Estimates from a network trained on simulations (not calculations):

- MnCd28Sn2Sb2Te36 (P63): ML-r2SCAN+rVV10 (remark: without LO-TO splitting) top optical phonon 176 cm⁻¹
- orthorhombic Li3Mn2TaO6 (Fddd, #70): ML-r2SCAN+U (remark: without LO-TO splitting) top optical phonon 716 cm⁻¹
- Ra2NiO3 (Immm): ML-PBEsol+U (remark: without LO-TO splitting) top optical phonon 483 cm⁻¹
- monoclinic KSnO2 (P2_1/c, #14): ML-r2SCANh (remark: without LO-TO splitting) top optical phonon 695 cm⁻¹
- AgScO2 (R-3m): ML-r2SCAN+U (remark: without LO-TO splitting) top optical phonon 640 cm⁻¹
- triclinic CsYTe4 (P-1, #2): ML-r2SCAN+rVV10 (remark: without LO-TO splitting) top optical phonon 185 cm⁻¹
- tetragonal Li2CaSn4 (I4/mmm, #139): ML-r²SCAN (remark: without LO-TO splitting) top optical phonon 301 cm⁻¹
- KNaB4O7 (P-1): ML-GGA-PBEsol (remark: without LO-TO splitting) top optical phonon 1486 cm⁻¹
- rhombohedral Al4ZrCN4 (R3m, #160): ML-r²SCAN (remark: without LO-TO splitting) top optical phonon 821 cm⁻¹
- Ba2FeTaO6 (Fm-3m): ML-r²SCAN (remark: without LO-TO splitting) top optical phonon 789 cm⁻¹
- NiPSe3 (C2/m): ML-r2SCAN+rVV10 (remark: without LO-TO splitting) top optical phonon 496 cm⁻¹
- Cs4Sb2O5 (Cm): ML-r²SCAN (remark: without LO-TO splitting) top optical phonon 703 cm⁻¹
- tetragonal LiCu2SbS4 (I-42m, #121): ML-r²SCAN (remark: without LO-TO splitting) top optical phonon 380 cm⁻¹
- Fe3CdO4 (Cmmm): ML-r²SCAN (remark: without LO-TO splitting) top optical phonon 511 cm⁻¹
- orthorhombic CaZnS2O8 (Fmmm, #69): ML-r²SCAN (remark: without LO-TO splitting) top optical phonon 1225 cm⁻¹
- monoclinic BaCa4ThP2O12 (P2_1, #4): ML-r²SCAN (remark: without LO-TO splitting) top optical phonon 978 cm⁻¹
- orthorhombic MgZn2Te3 (Imm2, #44): ML-HSEsol (remark: without LO-TO splitting) top optical phonon 267 cm⁻¹
- VSiF7 (C2/c): ML-r2SCAN+U+rVV10 (remark: without LO-TO splitting) top optical phonon 871 cm⁻¹
- orthorhombic calcium scandium oxide (Cmcm, #63): ML-PBE0 (remark: without LO-TO splitting) top optical phonon 677 cm⁻¹
- cubic Ni2MnIr (Fm-3m, #225): ML-r²SCAN (remark: without LO-TO splitting) top optical phonon 255 cm⁻¹
- rhombohedral Ba4HfPt3O12 (R3m, #160): ML-r²SCAN (remark: without LO-TO splitting) top optical phonon 738 cm⁻¹
- Ra3(AsO4)2 (P-3): ML-r²SCAN (remark: without LO-TO splitting) top optical phonon 858 cm⁻¹
- tetragonal TiGeBi (P4/nmm, #129): ML-r2SCAN+rVV10 (remark: without LO-TO splitting) top optical phonon 262 cm⁻¹
- tetragonal Al4GeSb2Te (I-42m, #121): ML-r2SCAN+rVV10 (remark: without LO-TO splitting) top optical phonon 372 cm⁻¹
- orthorhombic CsYSiS4 (P2_12_12_1, #19): ML-r2SCANh (remark: without LO-TO splitting) top optical phonon 574 cm⁻¹
- orthorhombic Ge3O3N2 (Cmc2_1, #36): ML-r²SCAN (remark: without LO-TO splitting) top optical phonon 977 cm⁻¹
- Ra3SrPd2O9 (P63/mmc): ML-r²SCAN (remark: without LO-TO splitting) top optical phonon 682 cm⁻¹
- tetragonal Ag2BeSnS4 (I-42m, #121): ML-r²SCAN (remark: without LO-TO splitting) top optical phonon 523 cm⁻¹
- triclinic Tl3SbP2F18 (P-1, #2): ML-r²SCAN (remark: without LO-TO splitting) top optical phonon 873 cm⁻¹
- triclinic Ba4SrFeSb2O12 (P-1, #2): ML-r2SCAN+U (remark: without LO-TO splitting) top optical phonon 743 cm⁻¹
- triclinic Mg2SnVO6 (P1, #1): ML-r2SCAN+U (remark: without LO-TO splitting) top optical phonon 731 cm⁻¹
- MnFeIn2O6 (P21/c): ML-r²SCAN (remark: without LO-TO splitting) top optical phonon 653 cm⁻¹